# A fitted model's guesses for materials that may not exist (not simulated directly)

When Ca2YSnS5 (space group Cmc21) is calculated with ML-r2SCAN+rVV10, the G-modulus is 26 GPa.
When Ba6Sr3Ca2MgTc4O24 (space group P21/c) is calculated with ML-DFT (r2SCAN), the G-modulus is 59 GPa.
When HgB4N2H4Br2 (space group C2/m) is calculated with ML-r2SCAN+rVV10, the G-modulus is 9 GPa.
We ran ML-DFT (r2SCAN) on LiRhBa2 (space group P-31m) and found that its G-modulus is 6 GPa.